orthorhombic Ca2As4Ir5PdRh6 [No. 25]; ML-DFT (r2SCAN); reflectivity (633 nm): 58.8 %